Estimates, from a fitted model

Table. ML-estimated fundamental gap [eV].
ZnSi0.4Ge0.6P2 is 1.99
Ga4 Sb3 Se10 is 1.60
BaLa2Y2O7 is 5.15
Si0.06Ge1.94Sb2Te2Se3 is 0.74
tetragonal In0.02Ga0.98CuSe2 (I-42d) is 1.64
Ga0.04Al1.96Se3 is 3.08
Ba0.05Sr0.95CaGaGeN is 0.75
orthorhombic Bi2 Cd1 Cs2 Te5 (Pnma) is 0.67